Properties predicted by machine learning for materials that may not exist (not simulated directly):

Calculations on Pb4BiSb3O13 (space group R3m) with ML-r²SCAN yield an energy separation to the next conduction band of 1.34 eV.
Calculations on Cu5Te2Mo2O15 (space group P3, No. 143) with ML-r2SCAN+U yield a net spin moment of 0.005 μB/atom.